Estimates only: a machine-learned model predicted what each named method would give, and no value below is a calculation or measurement. Some random noise has been added.

Note that the estimated r2SCAN segregation energy per atom (most stable interface position minus a position inside the semiconductor) for a single B interstitial at the interface of Li (bcc) on Ge(001) (remark: an idealized interface) is -3.1 eV.
Applied to an overlayer of Pb(001) on X2 oxyorthosilicate-type Y2SiO5(001) with an amount of B equivalent to 2/3 ML at the buried interface (remark: this method failed a lab check: a work of adhesion's change between two substrates), estimated r2SCAN+rVV10 gives the interfacial work of separation as 0.57 J/m².
Evaluating the dopant segregation energy (best interface site relative to the semiconductor interior, negative if the interface is preferred) for a single Ti interstitial in the interfacial region of Ta3Au/Si(110) (remark: an idealized interface) with estimated r2SCAN gives about -3.1 eV.
For a system consisting of the interface between Pt(111) and PdCoO2(01-12) (delafossite structure) containing O at 5.8 atoms per nm² (remark: this method has passed no lab check, and failed one on pairs that react), the estimated r2SCAN+rVV10 relaxed work of separation (cost per unit area of detaching the film, with the impurity on the more favourable face) is 1.7 J/m2.
Density functional theory with estimated HSE06 puts the pair binding energy (neutral charge states, negative if unbound) for germanium containing an extra O atom between lattice sites and N at a site normally held by Ge as nearest neighbours at 1.3 eV.
The estimated r2SCAN result for the work of separation (relaxed separated slabs minus the joined interface, per unit area, with the impurity on its preferred side) of the Nb(110)/GaN(10-10) (wurtzite structure) stack with a sheet density of 1.1e15 Si atoms per cm² between the layers (remark: not checked against measurements) is 2.0 J/m².
Property: segregation energy per atom (most stable interface position minus a position inside the semiconductor); system: a single Pd interstitial in the interfacial region of Lu5Si3 (relaxed from COD 7222809)/Si(001) (remark: an idealized interface); estimated r2SCAN value: -2.3 eV.
Property: binding energy (separated minus paired, all defects neutral); system: Si occupying one O site and substitutional Y on the Sr site side by side in SrTiO3 (I4/mcm); estimated HSE06 value: 1.73 eV.
With estimated HSE06, the pair binding energy (neutral charge states, negative if unbound) for ZrO2 containing the Sb-on-Zr substitution and Si substituting for Zr as nearest neighbours is about 1.0 eV.
Here the association energy (energy released on pairing, with all species neutral) for substitutional Li on the Ga site in the first coordination shell of an extra Co atom between lattice sites in GaAs (F-43m) is given by estimated HSE06 as 1.96 eV.
At the estimated HSE06 level, the pairwise binding energy for the nearest-neighbour pair of a single In atom replacing Sc and the Mg_Sc substitutional defect in Sc2O3 (remark: all defects neutral) is 0.5 eV.
With the estimated HSE06 functional, the defect-defect binding energy for a pair of adjacent defects in silicon comprising a single Cr atom replacing Si and the Ag-on-Si substitution (remark: all defects neutral) works out to 0.01 eV.
With estimated r2SCAN, the segregation energy (best interface site versus semiconductor bulk, negative values favour pile-up) for one Al atom in place of a host Si atom at the interface between La5Si3 and Si(001) (remark: an idealized interface) is -0.77 eV.
For the segregation energy per atom (most stable interface position minus a position inside the semiconductor) of a single Ti interstitial where GdSi2 (ThSi2 type) meets Si(110) (remark: an idealized interface), estimated r2SCAN yields -2.07 eV.
